Predictions of a model fitted to DFT:

| compound | functional | remark | ideal work of separation (W_sep) [J m-2] |
|---|---|---|---|
| film of V (110) on B-ended TiB2 (0001) (aluminium diboride structure) | ML-r2SCAN+rVV10 | this method failed a lab check | 6.59 |
| film of Ga (010) on SnO2 (100) (rutile structure) | ML-r2SCAN+rVV10 | this method failed a lab check | 1.59 |
| Tl(0001) on NbN(001) (rock salt structure) | ML-r2SCAN+rVV10 | this method failed a lab check | 1.01 |
| Ir(001) on TiAl-ended Ti3AlN(001) (antiperovskite structure) | ML-r2SCAN+rVV10 | this method failed a lab check | 5.65 |